Estimates for ideal, clean interfaces

We ran estimated r2SCAN+rVV10 on hexagonal GaN(0001)B covered by cubic K₂SiF₆(111) and found that its separation work is 0.69 J/m².

We ran estimated r2SCAN+rVV10 on tetragonal BiOI(001) covered by rhombohedral NaBiO₃(0001) and found that its separation work is 0.22 J/m².

We ran estimated r2SCAN+rVV10 on cubic Xe(110) covered by hexagonal AlB₂(10-11) (remark: this method failed a lab check: work of separation) and found that its separation work is 0.16 J/m².

We ran estimated r2SCAN+rVV10 on Cu(111) on ZrO2(210) (polar orthorhombic hafnia structure) (remark: this method failed a lab check: a work of adhesion's change between two substrates) and found that its ideal work of separation (W_sep) is 1.12 J/m².

We ran estimated r2SCAN+rVV10 on I4/mmm Y2BiO2(101) on Cmc21 Ge2ON2(110) (remark: this method failed a lab check: work of separation) and found that its separation work is 2.01 J/m².

We ran estimated r2SCAN+rVV10 on trirutile MgSb₂O₆(001) covered by cubic TbNiSb(110) and found that its separation work is 3.3 J/m².

We ran estimated r2SCAN+rVV10 on hexagonal Ti(10-11) covered by hexagonal NbN(10-10) and found that its separation work is 4.55 J/m².

When Y(0001) on Ti-ended Ti3SiC2(0001) (312 MAX structure) is calculated with estimated r2SCAN+rVV10 (remark: this method has passed no lab check, and failed one on pairs that react), the ideal work of separation (W_sep) is 3.04 J/m².

When rhombohedral CaPtF₆(01-12) covered by orthorhombic Ag₂SO₄(001) is calculated with estimated r2SCAN+rVV10, the separation work is 0.63 J/m².

When trigonal AgScSe₂(10-10) covered by orthorhombic Sc₂Se₃(001) is calculated with estimated r2SCAN+rVV10, the separation work is 0.47 J/m².

When orthorhombic PtGeSe(010) covered by cubic LiZn(100) is calculated with estimated r2SCAN+rVV10 (remark: this method failed a lab check: work of separation), the separation work is 1.62 J/m².

We ran estimated r2SCAN+rVV10 on Fm-3m Rh(110) on P3121 BiPO4(10-10) (remark: this method failed a lab check: work of separation) and found that its separation work is 1.29 J/m².

We ran estimated r2SCAN+rVV10 on pyrochlore Bi₂Ru₂O₇(110) covered by cubic Nb₃Sn(110) and found that its separation work is 5.07 J/m².

When cubic CsPbF₃(100) covered by orthorhombic TiSi(110) is calculated with estimated r2SCAN+rVV10 (remark: this method failed a lab check: work of separation), the separation work is 1.16 J/m².

We ran estimated r2SCAN+rVV10 on tetragonal AgInSe₂(101) covered by cubic BP(100) and found that its separation work is 1.91 J/m².

We ran estimated r2SCAN+rVV10 on P4/nmm LaSF(001) on Cmce Ba2PdF6(100) and found that its separation work is 0.9 J/m².

When Pnma BaI2(100) on R-3m RbLaO2(10-14) is calculated with estimated r2SCAN+rVV10, the separation work is 0.31 J/m².

When cubic CsPbCl₃(110) covered by hexagonal MoSe₂(0001) is calculated with estimated r2SCAN+rVV10, the separation work is 0.22 J/m².

When half-Heusler ThNiSn(110) covered by monoclinic Cu₂GeSe₃(010) is calculated with estimated r2SCAN+rVV10, the separation work is 1.91 J/m².

We ran estimated r2SCAN+rVV10 on P212121 As2O5(101) on R-3c InF3(0001) and found that its separation work is 0.56 J/m².

We ran estimated r2SCAN+rVV10 on cubic Ag₃PO₄(110) covered by trigonal TiSe₂(0001) (remark: this method failed a lab check: work of separation) and found that its separation work is 0.63 J/m².

We ran estimated r2SCAN+rVV10 on cubic YZn(111) covered by hexagonal Dy(10-10) and found that its separation work is 2.31 J/m².

When P-3m1 CaMg2Sb2(0001) on Fm-3m CaS(100) is calculated with estimated r2SCAN+rVV10, the separation work is 0.75 J/m².

When perovskite KMgH₃(110) covered by monoclinic Gd₃BiO₃(100) is calculated with estimated r2SCAN+rVV10, the separation work is 1.22 J/m².

We ran estimated r2SCAN+rVV10 on perovskite GdScO₃(001) covered by cubic LaPt₂(100) (remark: this method failed a lab check: work of separation) and found that its separation work is 1.89 J/m².

We ran estimated r2SCAN+rVV10 on Rh(001) bonded to LaAlO₃(11−20) (remark: this method failed a lab check: a work of adhesion's change between two substrates) and found that its ideal work of separation (W_sep) is 1.73 J/m².

When Ba(110) bonded to NbSi₂(0001) is calculated with estimated r2SCAN+rVV10 (remark: this method has passed no lab check, and failed one on pairs that react), the ideal work of separation (W_sep) is 1.91 J/m².

When Fe(110) on RhSi(110) (FeSi structure) is calculated with estimated r2SCAN+rVV10 (remark: this method has passed no lab check, and failed one on pairs that react), the ideal work of separation (W_sep) is 3.65 J/m².

We ran estimated r2SCAN+rVV10 on F-43m GaN(100) on I4/mmm Ba2PbO4(110) and found that its separation work is 2.7 J/m².

When Pm-3m Ti3InN(100) on F-43m InP(100) is calculated with estimated r2SCAN+rVV10 (remark: this method failed a lab check: work of separation), the separation work is 3.39 J/m².

When hexagonal Nb₃S₄(10-10) covered by face-centered cubic Ag(100) is calculated with estimated r2SCAN+rVV10, the separation work is 1.47 J/m².

We ran estimated r2SCAN+rVV10 on cubic GaAs(100) covered by orthorhombic PdSe₂(001) and found that its separation work is 0.54 J/m².